Machine-learning estimates, not calculations

## film of YbIn (111) on ZrRu (100)
estimated r2SCAN+rVV10 results
work of separation per unit area: 3.53 J/m^2

## film of Mo (100) on Ag₂F (101̄0)
estimated r2SCAN+rVV10 results
work of separation per unit area: 3 J/m^2

## R-3m Ti5Al2C3(0001) on I4/mmm MoSi2(001)
estimated r2SCAN+rVV10 results
work of separation per unit area: 4.39 J/m^2

## film of Pd₃S (001) on LuIr₂ (110)
estimated r2SCAN+rVV10 results
work of separation per unit area: 3.91 J/m^2

## I-42m Cu2WS4(001) on I4/mmm Ba2ZrS4(001)
estimated r2SCAN+rVV10 results
work of separation per unit area: 0.28 J/m^2

## film of Cu₃Au (110) on RbLuO₂ (101̄4)
estimated r2SCAN+rVV10 results
remark: this method failed a lab check: work of separation
work of separation per unit area: 1.13 J/m^2

## film of HfH₂ (101) on ZrTe₂ (0001)
estimated r2SCAN+rVV10 results
work of separation per unit area: 0.66 J/m^2

## film of TaSe₃ (001) on Cu₂GeTe₃ (121)
estimated r2SCAN+rVV10 results
work of separation per unit area: 0.49 J/m^2

## Pm-3m Pd3Sn(111) on Pnma LaBO3(011)
estimated r2SCAN+rVV10 results
remark: this method failed a lab check: work of separation
work of separation per unit area: 0.75 J/m^2

## film of VNi₃ (001) on In₂Ge₂O₇ (010)
estimated r2SCAN+rVV10 results
remark: this method failed a lab check: work of separation
work of separation per unit area: 2.82 J/m^2

## Li₂O (110) (antifluorite type) with a Li (110) overlayer
estimated r2SCAN+rVV10 results
remark: this method failed a lab check: a work of adhesion's change between two substrates
interface separation energy: 0.89 J/m^2

## film of NiB (010) on cubic GaN (110)
estimated r2SCAN+rVV10 results
remark: this method failed a lab check: work of separation
work of separation per unit area: 1.53 J/m^2

## Al₂O₃ (0001) (corundum structure) with an Ir (111) overlayer
estimated r2SCAN+rVV10 results
remark: this method failed a lab check: a work of adhesion's change between two substrates
interface separation energy: 1.05 J/m^2

## film of NdSe (100) on SrHfO₃ (010)
estimated r2SCAN+rVV10 results
remark: this method failed a lab check: work of separation
work of separation per unit area: 1.67 J/m^2

## film of SrPd₅ (101̄0) on LiTl (100)
estimated r2SCAN+rVV10 results
work of separation per unit area: 2.76 J/m^2

## film of RuP₂ (010) on Ba₅Ta₄O₁₅ (0001)
estimated r2SCAN+rVV10 results
work of separation per unit area: 0.39 J/m^2

## film of MgSiAs₂ (001) on SrO (100)
estimated r2SCAN+rVV10 results
work of separation per unit area: 0.49 J/m^2

## P42/mnm TiO2(100) on F-43m BP(100)
estimated r2SCAN+rVV10 results
work of separation per unit area: 2.13 J/m^2

## film of NiAl (111) on CoSn₂ (110)
estimated r2SCAN+rVV10 results
work of separation per unit area: 2.52 J/m^2

## film of SmSF (001) on ZnSnP₂ (100)
estimated r2SCAN+rVV10 results
work of separation per unit area: 0.57 J/m^2

## film of Cu₃Au (100) on TiIr₃ (100)
estimated r2SCAN+rVV10 results
work of separation per unit area: 5.23 J/m^2

## film of TmAu (110) on orthorhombic perovskite BaTiO₃ (010)
estimated r2SCAN+rVV10 results
remark: this method failed a lab check: work of separation
work of separation per unit area: 1.83 J/m^2

## film of ZnO (0001)B on Al₄C₃ (0001)
estimated r2SCAN+rVV10 results
work of separation per unit area: 2.11 J/m^2

## film of Zr₂Ni (101) on YbPd (111)
estimated r2SCAN+rVV10 results
work of separation per unit area: 3.21 J/m^2